# Estimates from a network trained on simulations for materials that may not exist

With ML-r2SCAN, we obtain for TeMnZn4 (P6/mmm, hexagonal) a maximum integrated spin magnetization within an atomic sphere of 3.86 μB.

Calculations on Th3UV6Sb2Rh8 (Cm) with ML-r2SCAN yield a maximum integrated spin magnetization within an atomic sphere of 1.82 μB.

Calculations on FeGaSeO6 (P-31c, trigonal) with ML-r²SCAN+U yield a maximum integrated spin magnetization within an atomic sphere of 4.04 μB.

Calculations on Ca2Mn(BO3)2 (P-1, triclinic) with ML-r²SCAN+U yield a maximum integrated spin magnetization within an atomic sphere of 4.24 μB.

With ML-r²SCAN+U, we obtain for UVO4 (C2/c, monoclinic) a maximum integrated spin magnetization within an atomic sphere of 1.53 μB.

With ML-r2SCAN, we obtain for Sc5Ir (C2/m) a maximum integrated spin magnetization within an atomic sphere of 0.42 μB.

With ML-r2SCAN, we obtain for Ba2CoPtN (P4/mmm, tetragonal) a maximum integrated spin magnetization within an atomic sphere of 1.34 μB.

With ML-r²SCAN+U, we obtain for Zn5CoNiO7 (Pmm2, orthorhombic) a maximum integrated spin magnetization within an atomic sphere of 2.39 μB.

Calculations on In5CuMg4 (Pmma, orthorhombic) with ML-r2SCAN yield a maximum integrated spin magnetization within an atomic sphere of 0.40 μB.

Calculations on CoZn2O6 (P-31m) with ML-r²SCAN+U+rVV10 yield a maximum integrated spin magnetization within an atomic sphere of 0.96 μB.

With ML-r2SCAN, we obtain for Mn4Cu5Si (P2/c, monoclinic) a maximum integrated spin magnetization within an atomic sphere of 3.76 μB.

Calculations on Zr4Sc4Al4IrRh3 (Cmc21, orthorhombic) with ML-r2SCAN yield a maximum integrated spin magnetization within an atomic sphere of 0.23 μB.